Estimates, from a fitted model

Table. ML-estimated thermal expansion coefficient [10⁻⁶ K⁻¹].
FeAs1.8Pd0.2 11.2
Ni2Ge 14.7
Ti0.75Cu0.25C0.99 9.0
ZrTe2O8 4.9
NaYb(WO4)2 9.8
Ca2Ho2O5 10.5
Ti3In0.1Al0.9CN (P63/mmc, #194) 8.3
VRh2 9.4
Ag2NiS2 16.0
Cr2Cd9Sb10 11.2
Al2.01SiO3.41F2.59H0.43 8.2
Sn4S 17.5
AlRh13 8.6
Ni0.21Zn0.79O 11.8
ZnGeAsSb 7.9
Y4InS2I3O13 12.9